Estimated by a model fitted to DFT

## 4H-SiC (P63mc), Sc on Si's site next to interstitial N
ML-predicted HSE06 results
binding energy (positive if they attract) (Fermi level at the valence band's top): 1.35 eV